# Approximate values from a learned model (not calculations)

ML-DFT-r2SCAN run on Pt₂Al₃ (011̄1) (P3̄m1, No. 164) finished: adsorption energy of H by r2SCAN = -0.02 eV
ML-RPBE run on V₃Te₄ (0001) (R3̄m, No. 166) finished: adsorption energy of OOH by RPBE = 4.44 eV
ML-DFT-r2SCAN run on Ti₁₂AlV₄C₆ (112) (I4/mcm, No. 140) finished: adsorption energy of S by r2SCAN = -3.88 eV
ML-RPBE run on Th2Hf2GaSiC (C2/m), (100) surface finished: adsorption energy of N by RPBE = -1.83 eV
an ML model of the study of adsorption in HSE06 (starting from r2SCAN's structures) run on Ba24Nb15VO64 (R3m), (11-20) surface finished: adsorption energy of OH by HSE06 = 1.16 eV
ML-RPBE run on ScCoSi₂W (001) (P4̄2m, No. 111) finished: adsorption energy of C by RPBE = 2.06 eV
ML-RPBE run on PdNi₄ (110) (I4/m, No. 87) finished: adsorption energy of O by RPBE = 0.24 eV
an ML model of the study of adsorption in HSE06 (starting from r2SCAN's structures) run on La₂PdCu₃P₄ (100) (P4̄m2, No. 115) finished: adsorption energy of OH by HSE06 = -1.12 eV
an ML model of the study of adsorption in HSE06+D4 (starting from r2SCAN's structures) run on SiPt₃ (110) (Pm3̄m, No. 221) finished: adsorption energy of S by HSE06+D4 = -1.65 eV
ML-RPBE run on Cr₅Te₄ (110) (I4/m, No. 87) finished: adsorption energy of H by RPBE = 0.43 eV
ML-RPBE run on CaZn₂Al (001) (Cmcm, No. 63) finished: adsorption energy of CO by RPBE = -0.72 eV
an ML model of the study of adsorption in HSE06 (starting from r2SCAN's structures) run on Ti₄Co₂Ge₃ (113) (Amm2, No. 38) finished: adsorption energy of H by HSE06 = -1.25 eV
an ML model of the study of adsorption in HSE06+D4 (starting from r2SCAN's structures) run on Sn₂OsO₆ (001) (Pmma, No. 51) finished: adsorption energy of H by HSE06+D4 = -1.22 eV
ML-DFT-r2SCAN run on Rh₆GeSb (111) (Fm3̄m, No. 225) finished: adsorption energy of H by r2SCAN = -0.77 eV
ML-DFT-r2SCAN run on PdZn (110) (Pm3̄m, No. 221) finished: adsorption energy of CO by r2SCAN = -1.06 eV
an ML model of the study of adsorption in HSE06+D4 (starting from r2SCAN's structures) run on Ba₂Ga₃B₄Os (001) (P4/nmm, No. 129) finished: adsorption energy of CO by HSE06+D4 = -1.09 eV
ML-DFT-r2SCAN run on fcc Cu (111) finished: adsorption energy of H by r2SCAN = -0.27 eV
ML-RPBE run on MnNi₂AuN (101̄1) (P3̄m1, No. 164) finished: adsorption energy of CO by RPBE = -1.50 eV
an ML model of the study of adsorption in HSE06+D4 (starting from r2SCAN+rVV10's structures) run on CaGa₄O₆ (130) (Cmcm, No. 63) finished: adsorption energy of NH3 by HSE06+D4 = -1.16 eV
ML-RPBE run on KTa₂Te₄ (001) (C2/m, No. 12) finished: adsorption energy of N by RPBE = 1.52 eV
ML-BEEF-vdW, on RPBE's structures run on Sc₂F₅ (201̄) (C2/c, No. 15) finished: adsorption energy of S by BEEF-vdW = -1.81 eV
ML-DFT-r2SCAN run on B₃O₂ (0001) (R3̄c, No. 167) finished: adsorption energy of H by r2SCAN = -0.19 eV
ML-RPBE run on AcVO₃ (100) (Pm3̄m, No. 221) finished: adsorption energy of HCOO by RPBE = -2.48 eV
an ML model of the study of adsorption in HSE06 (starting from r2SCAN+rVV10's structures) run on La4Ta5Si10Ge2 (C2/m), (101) surface finished: adsorption energy of S by HSE06 = -2.40 eV
ML-RPBE run on Ti7Fe7In2 (I-4m2), (104) surface finished: adsorption energy of CO by RPBE = -2.26 eV
an ML model of the study of adsorption in HSE06 (starting from r2SCAN's structures) run on MoCuZn2 (P4/mmm), (102) surface finished: adsorption energy of H by HSE06 = -0.90 eV
ML-RPBE run on NaC (Immm), (105) surface finished: adsorption energy of H by RPBE = 0.60 eV
ML-RPBE run on CuCdSiO₄ (010) (Pnma, No. 62) finished: adsorption energy of C by RPBE = 3.99 eV
ML-DFT-r2SCAN run on Ta₈SbSe (101) (P4₂/mmc, No. 131) finished: adsorption energy of CO by r2SCAN = -3.07 eV
ML-RPBE run on Pt₂Ga₂Be (001) (I4/mmm, No. 139) finished: adsorption energy of H by RPBE = -0.13 eV
ML-DFT-r2SCAN run on Mg₁₂In₁₄Ni₆Rh₇ (100) (P2₁, No. 4) finished: adsorption energy of H by r2SCAN = -0.49 eV
ML-RPBE run on La₉ZnRh₂Pb₆ (110) (Fm3̄m, No. 225) finished: adsorption energy of CH3 by RPBE = 0.38 eV